{"formula": "barium platinum selenide (Ba₂PtSe)", "sg": "P4/mmm", "xc": "ML-r2SCAN+rVV10", "elastic modulus (E) [GPa]": 59}
{"formula": "magnesium cadmium sulfide (Mg₃CdS₄)", "sg": "P4̄3m", "xc": "ML-r2SCAN + SOC", "band gap Eg including spin-orbit coupling (r2SCAN) [eV]": 3.3}
{"formula": "CaPoO₃", "sg": "Pna2₁", "case": "vacant oxygen site (Va_O)", "xc": "ML-r2SCAN with HSE06 band edges", "remark": "further charges may be stable", "(+/0) charge transition level below the CBM [eV]": 1.8}
{"formula": "Hf4LiP", "sg": "P4/mcc", "xc": "ML-r²SCAN", "σ_abs/V for a small spherical nanoparticle in water at λ = 700–1350 nm [μm²/μm³]": 5.2}